Estimates, from a fitted model

# ML-estimated bulk modulus K [gigapascals]
Os$_{0.25}$Fe$_{0.75}$B$_2$: 273
ScSrSi$_4$N$_7$: 192
Al$_4$Y$_2$S$_9$: 68
Mn$_{2.43}$Fe$_{0.4512}$Cr$_{0.0188}$Ca$_{0.12}$Al$_{1.98}$Si$_3$O$_{12}$: 178
bismuth diselenide: 34.5
Al$_{0.62}$Ga$_{0.38}$PO$_4$ (C222$_1$, no. 20): 21.3
hafnium monosulfide: 154
Rh0.4Co0.6: 213
LaOs4Bi12: 81
B4Ir: 276
GePb$_2$O$_4$: 36.2
NiMnP: 131
Y$_{0.992}$La$_{0.008}$As$_{0.99}$S$_{0.01}$O$_4$: 141
Rh$_2$MgSe$_4$: 87
MgGa3: 55
Cu$_2$CdNaF$_7$: 58